Estimates from a network trained on simulations for materials that may not exist (not simulated directly)

ML-DFT (r2SCAN) run on niobium cobalt boride Nb4CoB [P4/mcc] finished: luminous transmittance of a 10 nm thick film = 15.3 %
ML-r2SCAN+rVV10 with HSE06 band edges run on gallium nitride [P63mc], Zn incorporated on the Ga sublattice (ZnGa), growth conditions most conducive to defect formation (remark: further charges may be stable) finished: formation energy at the VBM for charge state -1 = 3.00 eV